Approximate values from a learned model for known or invented materials

ML-HSE06 + spin-orbit coupling gives AlAs0.875P0.125/Cd0.375Mg0.625S0.25Se0.375Te0.375 on InP(001) an estimated band gap of Cd₀.₃₇₅Mg₀.₆₂₅S₀.₂₅Se₀.₃₇₅Te₀.₃₇₅ of 1.95 eV.

ML-HSE06 + spin-orbit coupling gives the In₀.₆₂₅Ga₀.₃₇₅As/CdS₀.₆₂₅Te₀.₃₇₅ heterojunction on a (001) InAs₀.₆₈₇₅P₀.₃₁₂₅ substrate an estimated band gap of CdS₀.₆₂₅Te₀.₃₇₅ of 1.23 eV.

ML-HSE06 + spin-orbit coupling predicts that the In₀.₁₂₅Ga₀.₈₇₅As/In₀.₁₂₅Al₀.₆₂₅Ga₀.₂₅As₀.₃₇₅P₀.₆₂₅ heterojunction on a (001) GaAs substrate has an estimated band gap of In₀.₁₂₅Al₀.₆₂₅Ga₀.₂₅As₀.₃₇₅P₀.₆₂₅ of 1.94 eV.

ML-HSE06 + spin-orbit coupling predicts that In0.3125Al0.3125Ga0.375As/In0.625Ga0.375P on InP(110) has an estimated band gap of In₀.₆₂₅Ga₀.₃₇₅P of 1.21 eV.

ML-HSE06 + spin-orbit coupling predicts that Zn0.1875Cd0.8125Se/Zn0.125Cd0.5625Mg0.3125Se on ZnTe(001) has an estimated band gap of Zn₀.₁₂₅Cd₀.₅₆₂₅Mg₀.₃₁₂₅Se of 2.00 eV.

ML-HSE06 + spin-orbit coupling gives the AlAs/In₀.₈₁₂₅Al₀.₁₈₇₅As heterojunction on a (001) InP substrate an estimated band gap of In₀.₈₁₂₅Al₀.₁₈₇₅As of 0.75 eV.

ML-HSE06 + spin-orbit coupling gives ZnTe/CdS0.6875Te0.3125 on InP(001) an estimated band gap of CdS₀.₆₈₇₅Te₀.₃₁₂₅ of 1.26 eV.

ML-HSE06 + spin-orbit coupling predicts that the Si₀.₈₇₅Sn₀.₁₂₅/Si₀.₅Ge₀.₃₇₅Sn₀.₁₂₅ heterojunction on a (110) Ge substrate has an estimated band gap of Si₀.₅Ge₀.₃₇₅Sn₀.₁₂₅ of 0.77 eV.